Properties predicted by machine learning for possibly hypothetical materials

ML-r2SCAN run on tetragonal Cs3Ge6Ir2Pt4 (space group I4/mmm, tetragonal) finished: compression modulus = 41.8 GPa
ML-r2SCAN+rVV10 run on tetragonal Pb2Cs3I2Cl5 (space group I4/mmm, tetragonal) finished: compression modulus = 18.2 GPa
ML-r2SCAN run on monoclinic Mg9B60O20 (space group P2_1, monoclinic) finished: compression modulus = 207 GPa
ML-r2SCAN+U run on monoclinic Mn2NbV3O12 (manganese niobium vanadium oxide) (space group Pm, monoclinic) finished: compression modulus = 83 GPa
ML-r2SCAN run on tetragonal In6La2Sb4AsS (space group P4/mmm, tetragonal) finished: compression modulus = 52 GPa
ML-r2SCAN run on Li3ZrScBe3Pd4 (space group P-6m2) finished: compression modulus = 96 GPa
ML-r2SCAN+U run on tetragonal BeCoGaO4 (beryllium cobalt gallium oxide) (space group P4_122, tetragonal) finished: compression modulus = 227 GPa
ML-r2SCAN run on orthorhombic GaSbO4 (space group Cmmm, orthorhombic) finished: compression modulus = 212 GPa
ML-r2SCAN run on Ni2Al4Se (space group R-3m) finished: compression modulus = 52 GPa
ML-r2SCAN+U run on hexagonal Zn6InGaO9 (zinc indium gallium oxide) (space group P6_3/mmc, hexagonal) finished: compression modulus = 163 GPa
ML-r2SCAN+U run on rhombohedral TiFe3Bi3BaO12 (space group R3, rhombohedral) finished: compression modulus = 105 GPa
ML-r2SCAN run on orthorhombic BaSrMg4Ge4 (barium strontium magnesium germanide) (space group Cmcm, orthorhombic) finished: compression modulus = 48.7 GPa
ML-r2SCAN run on rhombohedral CoBi2Ba2Te2O12 (space group R-3, rhombohedral) finished: compression modulus = 91 GPa
ML-r2SCAN run on orthorhombic Zr3Al4Ge2 (zirconium aluminum germanide) (space group F222, orthorhombic) finished: compression modulus = 116 GPa
ML-r2SCAN run on Sc9Cu5IrRu (space group P2/m) finished: compression modulus = 98 GPa
ML-r2SCAN run on tetragonal PtCu4Au3 intermetallic (space group I4/mmm, tetragonal) finished: compression modulus = 172 GPa